Q: What does ML-r2SCAN+rVV10 give for amorphous Si$_{62}$N$_{38}$ (2.661 g/cm3) (remark: a learned potential made the glass)?
A: The ΔE$_f$ is -0.57 eV atom⁻¹.

Task: estimate the ML-r2SCAN meta-GGA result for amorphous Co$_{65}$Al$_5$Nb$_4$B$_{26}$ (at.%) (remark: a learned potential made the glass).
Answer: ΔE$_f$ -0.06 eV atom⁻¹